Estimates, from a fitted model

# ML-estimated lattice constant c [Å]; ML-estimated heat of formation [eV/atom]; ML-estimated T_m [K]
CaCoGe (P4/nmm) 6.74 -0.48 1404
Ba2.91Sr0.09InSe4Cl (I4/mcm) 13.97 -2.0 1484
Fe7Si0.2Mo5.8 (R-3m) 13.94 -0.04 1724
CdSn4N6 (P4/mnc) 10.89 0.03 1506
NdNiAsO (P4/nmm) 8.34 -1.9 1702
Er2BCd4Ge2 (I4/mmm) 6.79 -0.42 1219
Tl4GeS3 (P4/ncc) 10.19 -0.35 769
CsYS2 (R-3m) 23.47 -2.2 1887
Na3SrCl6 (P-31c) 12.45 -2.3 834
lead bromochloride (P4/nmm) 9.19 -1.1 712
Ba4LiSi3S10F (P6_3) 9.36 -1.9 1384
In2Co3Se2 (R-3m) 14.03 -0.28 1147
Lu11Mn3C18 (R-3) 7.00 -0.44 2179
Cu3Si3Ag2 (P4_2/nnm) 7.68 0.02 972
MgNi2P2 (I4/mmm) 8.83 -0.62 1460
Ba3NbSc3Si2O14 (P321) 5.35 -3.5 1926
V2TeS6 (P4_2/mnm) 7.94 -0.61 972
LaGeTe3 (R-3) 16.25 -0.9 1192
SrPdF6 (R-3) 11.69 -2.5 819
NaHg3SbO6 (R-3c) 12.31 -1.1 1044
TbNiI6 (P4_2/m) 12.17 -0.9 810
Dy0.3Mn0.7 (P6_3/mmc) 8.30 -0.12 1440
V2S2P (R-3m) 12.71 -1.0 1641
LiGa0.74In0.26Te2 (I-42d) 13.44 -0.70 939
Ba0.05Sr0.95O2 (I4/mmm) 8.24 -2.2 1541
LaMnGa (P-62m) 5.51 -0.43 1237
Nd2Ti2O5Se2 (I4/mmm) 22.39 -3.1 1856
Fe2EuClO4 (P4/mmm) 8.96 -2.2 1573
PbTi0.42Hf0.58O3 (P4mm) 5.41 -2.6 1549
nitrate radical (P6_3/mcm) 6.10 -0.02 224
Cd0.65Mg0.35CO3 (R-3) 16.59 -1.8 1269
HfOsAs (P-62m) 3.631 -0.73 2329